Properties predicted by machine learning for materials that may not exist:

tetragonal La2Rh4SiP3 (P-4m2) by ML-r²SCAN => volume-specific absorption cross-section σ_abs/V of a small sphere in H₂O (400–700 nm) 16 μm²/μm³
SrCrO4 (Pnma) by ML-HSE => estimated minimum direct band gap 4.2 eV